{"compound": "RaPtH₆", "space_group": "R3̄m, No. 166", "method": "ML-r²SCAN", "static relative permittivity": 9.2}
{"compound": "ZnSnSiO₅", "space_group": "R3̄m, No. 166", "method": "ML-r²SCAN", "static relative permittivity": 10.5}